Estimates, from a fitted model

compound | ML-estimated energy gap [electron volts]
ordered Cs0.5Na1.5O (Pnma, No. 62) | 3.13
S2NCl3O2 | 3.45
Zn0.9Mn0.1I2 | 3.91
Ba3Al0.25Au0.75Se4Cl | 2.00
Sb4(TeS)3 | 0.74
NaInRb2Br6 | 3.38
Na1.6Li0.4CO3 | 6.15
W3Ta5Ca4Cs3O27 | 3.61